TaFeMgAl [No. 216] | ML-r2SCAN | formation energy E_f calculated with spin–orbit coupling (SOC): -0.03 eV/atom
Y₂TiLa₃Al₄ [No. 115] | ML-r2SCAN | formation energy E_f calculated with spin–orbit coupling (SOC): -0.31 eV/atom